Predictions of a model fitted to DFT for possibly hypothetical materials.

* Zn7AuAg2 (space group Cm, monoclinic): ML-r²SCAN energy of formation -0.05 eV/atom
* In5C3N (space group P6_3/mmc, hexagonal), C_N + N_C antisite pair, charge: 0: ML-r²SCAN energy to exchange two nearby atoms 0.82 eV
* amorphous germanium zirconium hafnium silicon oxide (Ge0.46Zr0.29Hf0.16Si0.09O2): ML-r²SCAN (remark: a learned potential made the glass) static dielectric constant 11.7
* amorphous Sb38Si15Te47: ML-r2SCAN with HSE06's shift (remark: a learned potential made the glass; this method failed a lab check) predicted Tauc gap 0.67 eV
* LaScO3/Ba0.5Pb0.5Zr0.5Sn0.5O3 on Na0.5Ag0.5NbO3(001): an ML model of a dielectric-dependent hybrid with spin–orbit coupling (remark: this method failed a lab check) electron barrier from the first layer into the second -1.70 eV
* V(110) coating on Mo2N(001): ML-r2SCAN+rVV10 (remark: this method failed a lab check) work of separation 4.90 J/m²
* BL OI2: ML-r2SCAN+rVV10 (remark: this method failed a lab check) work of separation 0.250 J/m²
* K3MgCO7P (space group Pmmn, orthorhombic), evaluated at temperature T = 300 K: ML-r²SCAN isotopically pure lattice thermal conductivity 1.18 W/(m K)
* AlZr4C2 (space group Cmcm, orthorhombic), v_C^× defect, C-rich conditions: ML-r²SCAN defect formation energy 2.55 eV
* Ga2AsSb(110) contacted by VB2: ML-r2SCAN with HSE06 band edges (remark: this method failed a lab check) electron barrier 0.00 eV
* TbCsS2(0001) surface (space group R-3m, rhombohedral): ML-r2SCAN+rVV10 (remark: 4f levels left out) ionization energy 1.86 eV
* Ti10Si3B17(041) surface (space group Cmcm, orthorhombic): ML-r²SCAN surface energy 2.86 J/m2